## tetragonal Nb3Ag6B3Se2S9 (I4/mmm)
ML-r²SCAN results
widest phononic band gap: 178 cm⁻¹

## monoclinic GeRuPtW (P2/c)
ML-r²SCAN results
widest phononic band gap: 0 cm⁻¹

## trigonal SrSc2Si2 (P-3m1)
ML-r²SCAN results
widest phononic band gap: 11 cm⁻¹

## In2TeSe (P-6m2)
ML-r²SCAN results
widest phononic band gap: 16 cm⁻¹

## hexagonal LaAgSn (P6_3/mmc)
ML-r²SCAN results
widest phononic band gap: 8 cm⁻¹

## trigonal NaDySe2 (P3_221)
ML-r²SCAN results
widest phononic band gap: 1 cm⁻¹

## trigonal La3Ga5ZrO14 (P321)
ML-r²SCAN results
widest phononic band gap: 28 cm⁻¹

## orthorhombic Sr6La2Bi4O3 (Fmm2)
ML-r²SCAN results
widest phononic band gap: 41 cm⁻¹

## triclinic LaZnGa6Cu3Te13 (P-1)
ML-r2SCAN+rVV10 results
widest phononic band gap: 10 cm⁻¹

## tetragonal HgMg2Te3 (I4_1/acd)
ML-r2SCAN+rVV10 results
widest phononic band gap: 54 cm⁻¹

## triclinic CuScGd2O8 (P-1)
ML-r²SCAN results
widest phononic band gap: 241 cm⁻¹

## hexagonal Pb3Co(SbN)3 (P6_3/m)
ML-r²SCAN results
widest phononic band gap: 516 cm⁻¹

## SrZrAl2O7 (Pna21)
ML-r²SCAN results
widest phononic band gap: 67 cm⁻¹

## SnGeSe3 (C2/m)
ML-r2SCAN+rVV10 results
widest phononic band gap: 26 cm⁻¹

## hexagonal Ca3Ru(CNi)3 (P6_3/m)
ML-r²SCAN results
widest phononic band gap: 350 cm⁻¹

## monoclinic CoFe2O6 (C2/m)
ML-r2SCAN+U+rVV10 results
widest phononic band gap: 1 cm⁻¹

## tetragonal Ag4UO5 (I4/m)
ML-r²SCAN results
widest phononic band gap: 66 cm⁻¹

## monoclinic RbNa2Ga2(InO3)3 (P2/c)
ML-r²SCAN results
widest phononic band gap: 6 cm⁻¹

## cubic TaRh2 (Pn-3m)
ML-r²SCAN results
widest phononic band gap: 0 cm⁻¹

## orthorhombic Sr2ZrNi15AsO34 (Fdd2)
ML-r2SCAN+U results
widest phononic band gap: 20 cm⁻¹

## tetragonal Co3O2F4 (P4_2/mnm)
ML-r2SCAN+U results
widest phononic band gap: 42 cm⁻¹

## monoclinic Sc3AsSe6 (C2/c)
ML-r2SCAN+rVV10 results
widest phononic band gap: 0 cm⁻¹

## orthorhombic Ta2AlN (Fmm2)
ML-r²SCAN results
widest phononic band gap: 155 cm⁻¹

## trigonal Ti4Cr4SbPS10 (P-3m1)
ML-r²SCAN results
widest phononic band gap: 10 cm⁻¹